| Compound | Space group | Method | ρ(300 K) [uOhm cm] |
|---|---|---|---|
| tetragonal RuPd8 | I4/mmm | ML-PBEsol | 9.8 |
| Mg6Ti8B3C6N3 | Immm | ML-PBEsol | 27.1 |
| tetragonal Al4Be3 | I4/mmm | ML-PBEsol | 4.7 |
| Ti6MoIn | P21/m | ML-r2SCAN | 157 |
| monoclinic Sr3YInGa8Ni2 | P2_1 | ML-PBEsol+SOC | 44.1 |
| cubic Sr7La11Bi12Br4 | Fm-3m | ML-r2SCAN | 90 |
| monoclinic La3Si2NiGe2 | P2 | ML-r2SCAN | 87 |
| tetragonal Ir5SiB2 | I4/mcm | ML-PBEsol | 53 |